{"compound": "monoclinic Rb₂Al₂SnB₂As₂O₁₁", "space_group": "P2/m", "method": "ML-r2SCAN meta-GGA", "estimated bandgap energy [eV]": 3.85}
{"compound": "Cu(111)/Al₂SiO₅(101) (andalusite structure)", "method": "ML-r2SCAN+rVV10 with HSE06 band edges", "n-type barrier height [eV]": 2.87}
{"compound": "In₀.₉₃₇₅Ga₀.₀₆₂₅As₀.₄₃₇₅P₀.₅₆₂₅/InP heterostructure (substrate: AlAs(001))", "method": "ML-HSE06+SOC", "remark": "this method failed a lab check", "CBM of InP relative to In₀.₉₃₇₅Ga₀.₀₆₂₅As₀.₄₃₇₅P₀.₅₆₂₅ [eV]": 0.20}
{"compound": "Fe₀.₆₆Co₀.₁₄P₀.₂ metallic glass", "method": "ML-r2SCAN meta-GGA", "remark": "a learned potential made the glass", "mass density ρm [g/cm³]": 7.30}
{"compound": "AgMg2F5", "space_group": "Cmcm", "method": "ML-r2SCAN meta-GGA", "formation enthalpy [eV/atom]": -3.11}
{"compound": "monoclinic Sr₂Co₂GeO₇", "space_group": "P2₁", "system": "at a temperature of 300 K", "method": "ML-r2SCAN meta-GGA", "isotopically pure κph [W m-1 K-1]": 1.81}
{"compound": "hexagonal Ti₄InC₂Sb", "space_group": "P6̄m2", "method": "ML-r2SCAN meta-GGA", "shear modulus of elasticity [GPa]": 87}
{"compound": "Hg0.4375Zn0.5625S/In0.125Al0.875As on AlAs0.875Sb0.125(001)", "method": "ML-HSE06+SOC", "remark": "this method failed a lab check", "VBM of Hg₀.₄₃₇₅Zn₀.₅₆₂₅S relative to In₀.₁₂₅Al₀.₈₇₅As [eV]": -0.59}